Machine-learning estimates for materials that may not exist (not first-principles results)

Calculations on Cu$_2$TiHfSr$_2$O$_8$ (No. 55) with ML-r2SCAN yield a static dielectric constant ε$_0$ of 34.7.
Calculations on Pb$_3$UIBr$_2$O$_4$ (No. 2) with ML-HSE06 yield a static dielectric constant ε$_0$ of 24.0.